Estimated by a model fitted to DFT

Ti₂O(101̄0)/ε-GaSe(0001) stack / ML-predicted r2SCAN+rVV10 (remark: this method failed a lab check: work of separation) / separation work: 2.1 J m-2
Ti₅Si₃(101̄0)/InGaSb₂(100) [zincblende (110)] stack / ML-predicted r2SCAN+rVV10 (remark: this method failed a lab check: work of separation) / separation work: 2.3 J m-2
CaTi₂O₄(021)/NaInS₂(101̄1) stack / ML-predicted r2SCAN+rVV10 (remark: this method failed a lab check: work of separation) / separation work: 2.11 J m-2
Mo₂C(010)/Ca₅P₃O₁₂F(101̄1) stack / ML-predicted r2SCAN+rVV10 (remark: this method failed a lab check: work of separation) / separation work: 1.28 J m-2
ZrS(001)/Fe(110) stack / ML-predicted r2SCAN+rVV10 / separation work: 1.98 J m-2
fcc Co(100)/CuInS₂(101) stack / ML-predicted r2SCAN+rVV10 (remark: this method failed a lab check: work of separation) / separation work: 2.26 J m-2
Ba₂MgWO₆(100)/Cu₂ZnGeTe₄(100) stack / ML-predicted r2SCAN+rVV10 / separation work: 0.49 J m-2
PdHg(101)/Pt₂Si(100) stack / ML-predicted r2SCAN+rVV10 / separation work: 2.43 J m-2
R-3c Ni3C(01-12) on Pm-3m MgAg(110) / ML-predicted r2SCAN+rVV10 / separation work: 3.18 J m-2
FePt(101)/LuN(100) stack / ML-predicted r2SCAN+rVV10 (remark: this method failed a lab check: work of separation) / separation work: 1.66 J m-2
Ag(111) bonded to NiSi(210) / ML-predicted r2SCAN+rVV10 (remark: this method has passed no lab check, and failed one on pairs that react) / ideal work of separation (W_sep): 2.2 J m-2
TbTe(100)/GaO₂H(100) stack / ML-predicted r2SCAN+rVV10 (remark: this method failed a lab check: work of separation) / separation work: 0.88 J m-2
Pd(111)/SrSi₆N₈(010) stack / ML-predicted r2SCAN+rVV10 (remark: this method failed a lab check: work of separation) / separation work: 2.7 J m-2
Fm-3m MgO(100) on R-3m Sb2Te2Se(0001) / ML-predicted r2SCAN+rVV10 / separation work: 0.29 J m-2
Ti₅Al₂C₃(0001)/HfTe₂(0001) stack / ML-predicted r2SCAN+rVV10 / separation work: 1.88 J m-2
Nb₃Si(100)/MoP(101̄0) stack / ML-predicted r2SCAN+rVV10 / separation work: 3.53 J m-2